Machine-learning estimates, not calculations

Calculations on Hf on Si's site next to Sr on Si's site in Si2N2O in Cmc21 with ML-predicted HSE06 yield a complex binding energy (> 0 is attractive) for neutral pair from neutral constituents of 0.92 eV.
With surrogate HSE06, we obtain for a tellurium–fluorine defect pair (Te_{O}–F_{O}) in β-gallium oxide a complex binding energy (> 0 is attractive) for F_{O} (q = +1) + Te_{O} (q = 0) ⇌ (F_{O}–Te_{O}) (q = +1) of 0.3 eV.
With ML-predicted HSE06, we obtain for Ga on N's site next to interstitial K in wurtzite AlN in P63mc a complex binding energy (> 0 is attractive) for Fermi energy at the conduction band edge of 1.51 eV.
Calculations on a selenium–bismuth defect pair (Se_{C}–Bi_{Si}) in 4H-silicon carbide with ML-estimated HSE06 yield a complex binding energy (> 0 is attractive) for Bi_{Si} (q = -1) + Se_{C} (q = 0) ⇌ (Bi_{Si}–Se_{C}) (q = -1) of 0.73 eV.
Calculations on a zinc–nitrogen defect pair (Zn_{Zr}–N_{O}) in monoclinic zirconia with ML-predicted HSE06 yield a complex binding energy (> 0 is attractive) for N_{O} (q = +4) + Zn_{Zr} (q = -1) ⇌ (N_{O}–Zn_{Zr}) (q = +3) of 3.43 eV.
With ML-predicted HSE06, we obtain for a sodium–carbon defect pair (Na_{i}–C_{O}) in alpha-alumina a complex binding energy (> 0 is attractive) for Fermi energy at the valence band edge of -1.94 eV.
Calculations on As on O's site next to interstitial F in alpha-quartz SiO2 in P3221 with estimated HSE06 yield a complex binding energy (> 0 is attractive) for As_{O} (q = +1) + F_{i} (q = 0) ⇌ (As_{O}–F_{i}) (q = +1) of 3.85 eV.
With surrogate HSE06, we obtain for La on Hf's site next to Li on Hf's site in monoclinic HfO2 in P21/c a complex binding energy (> 0 is attractive) for La_{Hf} (q = 0) + Li_{Hf} (q = 0) ⇌ (La_{Hf}–Li_{Hf}) (q = 0) of 1.52 eV.